Surrogate-model predictions

## P4/mmm CuAu(001) on Pm-3m LaMg(110)
ML-predicted r2SCAN+rVV10 results
separation work: 2.64 J/m²

## TaN(11-20) (P-62m) on top of TlF3(010)
ML-predicted r2SCAN+rVV10 results
remark: this method failed a lab check: work of separation
separation work: 2.08 J/m²

## Ir(110) on top of Be(10-11)
ML-predicted r2SCAN+rVV10 results
separation work: 5.27 J/m²

## C2/m Ga4GeO8(20-1) on Fm-3m K2S(111)
ML-predicted r2SCAN+rVV10 results
separation work: 0.49 J/m²